# Machine-learning estimates

F-43m AlSb(110) on P42/nmc HfO2(101) | ML-r²SCAN+rVV10 with HSE06 band edges | Ev(AlSb) - Ev(HfO₂): 4.11 eV
Fm-3m RbF(100) on Ia-3 Gd2O3(110) | ML-r²SCAN+rVV10 with HSE06 band edges (remark: 4f levels left out) | Ev(RbF) - Ev(Gd₂O₃): -2.94 eV
P4/nmm BaHBr(001)/R3̄m LaCuO₂(011̄2) heterointerface | ML-r²SCAN+rVV10 with HSE06 band edges | Ev(BaHBr) - Ev(LaCuO₂): -0.52 eV
P4₁2₁2 TeO₂(101)/R3̄c CaCO₃(101̄4) heterointerface | ML-r²SCAN+rVV10 with HSE06 band edges | Ev(TeO₂) - Ev(CaCO₃): 0.21 eV
R3̄c Al₂O₃(0001)/P4/mmm Ca₃BN₃(110) heterointerface | ML-r²SCAN+rVV10 with HSE06 band edges | Ev(Al₂O₃) - Ev(Ca₃BN₃): -4.27 eV
Cmcm SnSe(010) on Pm-3m Ca3PN(110) | ML-r²SCAN+rVV10 with HSE06 band edges | Ev(SnSe) - Ev(Ca₃PN): -0.39 eV
Fm-3m PbSe(100) on P-4m2 AlGaAs2(001) [zincblende (100)] | ML-r²SCAN+rVV10 with HSE06 band edges | Ev(PbSe) - Ev(AlGaAs₂): -0.02 eV
Pn3̄m SiC₂N₄(100)/Pbcm PbO(100) heterointerface | ML-r²SCAN+rVV10 with HSE06 band edges | Ev(SiC₂N₄) - Ev(PbO): -1.60 eV
I-42d CuGaSe2(110) on P42/mnm SnO2(110), fit 2 | ML-r²SCAN+rVV10 with HSE06 band edges | Ev(CuGaSe₂) - Ev(SnO₂): 2.75 eV
Fm3̄m NaBr(110)/Fm3̄m MgS(100) heterointerface | ML-r²SCAN+rVV10 with HSE06 band edges | Ev(NaBr) - Ev(MgS): -1.24 eV
P3̄m1 MgO₂H₂(0001)/Cmcm Ta₃N₅(001) heterointerface | ML-r²SCAN+rVV10 with HSE06 band edges | Ev(MgO₂H₂) - Ev(Ta₃N₅): -3.30 eV
P4/nmm BiOF(001)/P2₁/m In₆S₇(101) heterointerface | ML-r²SCAN+rVV10 with HSE06 band edges | Ev(BiOF) - Ev(In₆S₇): -3.05 eV
P3̄m1 SrZn₂P₂(0001)/R3̄c Al₂O₃(011̄2) heterointerface | ML-r²SCAN+rVV10 with HSE06 band edges | Ev(SrZn₂P₂) - Ev(Al₂O₃): 3.63 eV
Pnma YScO₃(001)/P4̄m2 Si₃Ge(112) [diamond structure (110)] heterointerface | ML-r²SCAN+rVV10 with HSE06 band edges | Ev(YScO₃) - Ev(Si₃Ge): -3.64 eV
I4/mmm Ca₄As₂O(101)/R3̄m RbLaO₂(101̄4) heterointerface, lattice match 2 | ML-r²SCAN+rVV10 with HSE06 band edges | Ev(Ca₄As₂O) - Ev(RbLaO₂): 2.69 eV
P2/c GdTaO₄(010)/P4̄3m Cu₃VSe₄(100) heterointerface | ML-r²SCAN+rVV10 with HSE06 band edges (remark: 4f levels left out) | Ev(GdTaO₄) - Ev(Cu₃VSe₄): -3.22 eV
R3̄m LaCuO₂(011̄2)/F4̄3m GaP(100) heterointerface | ML-r²SCAN+rVV10 with HSE06 band edges | Ev(LaCuO₂) - Ev(GaP): -1.59 eV
C2/m PaOBr3(001) on Fdd2 PtF4(010) | ML-r²SCAN+rVV10 with HSE06 band edges | Ev(PaOBr₃) - Ev(PtF₄): 1.55 eV
F4̄3m TmNiSb(110)/F4̄3m AlAs(110) heterointerface | ML-r²SCAN+rVV10 with HSE06 band edges (remark: 4f levels left out) | Ev(TmNiSb) - Ev(AlAs): 1.03 eV
F4̄3m ZnTe(110)/Pnma LaYO₃(100) heterointerface | ML-r²SCAN+rVV10 with HSE06 band edges | Ev(ZnTe) - Ev(LaYO₃): 2.31 eV
P4₂/nmc ZrO₂(100)/P6₃/mmc MoSe₂(0001) heterointerface | ML-r²SCAN+rVV10 with HSE06 band edges | Ev(ZrO₂) - Ev(MoSe₂): -1.57 eV
I4₁/amd BaCu₂O₂(001)/F4̄3m ZnS(110) heterointerface | ML-r²SCAN+rVV10 with HSE06 band edges | Ev(BaCu₂O₂) - Ev(ZnS): 1.11 eV
I4/mmm Pr₂O₂Te(102)/Pnnm RuP₂(101) heterointerface | ML-r²SCAN+rVV10 with HSE06 band edges (remark: 4f levels left out) | Ev(Pr₂O₂Te) - Ev(RuP₂): -0.15 eV
Pnnm FeSe₂(010)/I4̄2d AgInSe₂(101) heterointerface | ML-r²SCAN+rVV10 with HSE06 band edges | Ev(FeSe₂) - Ev(AgInSe₂): 0.25 eV